compound; symmetry; system; functional; remark; result
rhombohedral K1 O2 Ru1(10-14) slab; R-3m, no. 166; -; ML-RPBE; -; RPBE-calculated hydrogen adsorption energy ΔE_H* -0.4 eV
non-crystalline Bi0.47Zr0.2Ti0.18Sc0.15O1.69; -; -; ML-r2SCAN meta-GGA; a learned potential made the glass; low-frequency dielectric constant 26
hexagonal Ni1 Pb3 Pr5; P6_3/mcm, no. 193; -; ML-r2SCAN meta-GGA; -; elastic shear modulus 26 GPa
Al2Se2Po; C2/m; (511) surface, from the bulk band edges; ML-r2SCAN meta-GGA; -; VBM depth below vacuum 5.5 eV
monoclinic Ag1 B1 Ga6 Mg3 Se14; C2/m, no. 12; -; ML-r2SCAN meta-GGA; -; ε_elec from r2SCAN 6.5
scheelite-structured CaWO4(112) with an Ir(001) overlayer; -; -; ML-r2SCAN+rVV10 with HSE06 band edges; -; electron barrier height 1.9 eV
K6TaVSe8; P-4m2; -; ML-r2SCAN and r2SCAN+rVV10; -; static εr 7
tetragonal Pd3 Ru1 Si4 Zn2; P-4m2, no. 115; -; ML-r2SCAN meta-GGA; -; plasma frequency 4.5 eV